Estimates, from a fitted model

In Ru2SiO6 the ML-estimated Young's modulus is 235 GPa at room temperature.